Calculated results with some random noise added

- sinoite (Si2N2O), vacancy-hydrogen pair (V_Si–H_i): approximate HSE06 (remark: the host may rearrange around v_Si(-2); v_Si can rearrange into a lower defect) binding energy (positive if they attract) (Fermi level at mid-gap) 3.61 eV
- cubic Y2O3 (space group Ia-3), Hf on Y's site next to interstitial O: approximate HSE06 binding energy (positive if they attract) (between neutral defects) 3.28 eV
- baddeleyite (ZrO2), gallium-niobium pair (GaZr–NbZr): approximate HSE06 binding energy (positive if they attract) (Ga_Zr(-1) + Nb_Zr(0) → Ga_Zr–Nb_Zr(-1)) 0.47 eV
- InGaZnO4 (space group P2/m, no. 10), nitrogen-nitrogen pair (NO–NO), long-range-ordered alloy: approximate HSE06 binding energy (positive if they attract) (between neutral defects) -0.1 eV
- MgO, boron-gallium pair (BMg–GaMg): approximate HSE06 (remark: B_Mg–Ga_Mg(-3) has rearranged away from the named sites; the host may rearrange around B_Mg–Ga_Mg(-3); some electrons of B_Mg–Ga_Mg(-3) may be the host's own; some electrons of B_Mg(-2) may be the host's own) binding energy (positive if they attract) (Fermi level at the conduction band's bottom) 1.59 eV
- α-Al2O3 (space group R-3c), C on Al's site next to Ge on Al's site: approximate HSE06 (remark: C_Al–Ge_Al(-6) has rearranged away from the named sites; some electrons of C_Al–Ge_Al(-6) may be the host's own; C_Al–Ge_Al(-6) may not be converged; the host may rearrange around C_Al(-3); some electrons of Ge_Al(-3) may be the host's own) binding energy (positive if they attract) (C_Al(-3) + Ge_Al(-3) → C_Al–Ge_Al(-6)) 1.44 eV
- wurtzite GaN (space group P63mc), interstitial F next to interstitial H: approximate HSE06 (remark: F_i–H_i can rearrange into a lower defect; F_i can rearrange into a lower defect) binding energy (positive if they attract) (between neutral defects) 4.12 eV
- beta-Si3N4 (space group P63/m), C on Si's site next to Mg on Si's site: approximate HSE06 (remark: the host may rearrange around C_Si–Mg_Si(+1)) binding energy (positive if they attract) (C_Si(+1) + Mg_Si(0) → C_Si–Mg_Si(+1)) 2.82 eV
- zinc-blende GaP (space group F-43m), Mg on Ga's site next to O on P's site: approximate HSE06 binding energy (positive if they attract) (Mg_Ga(-1) + O_P(0) → Mg_Ga–O_P(-1)) 1.43 eV
- CuAu-type In0.5Ga0.5As, tellurium-vacancy pair (TeAs–VAs), long-range-ordered alloy: approximate HSE06 binding energy (positive if they attract) (Fermi level at the conduction band's bottom) -0.07 eV
- HfO2 (space group Pca21), Mg on Hf's site next to Y on Hf's site: approximate HSE06 (remark: the host may rearrange around Mg_Hf(+1)) binding energy (positive if they attract) (Mg_Hf(+1) + Y_Hf(-1) → Mg_Hf–Y_Hf(0)) 1.09 eV
- 4H-SiC, boron-oxygen pair (B_Si–O_i): approximate HSE06 (remark: B_Si–O_i can rearrange into a lower defect) binding energy (positive if they attract) (B_Si(-1) + O_i(+1) → B_Si–O_i(0)) 1.6 eV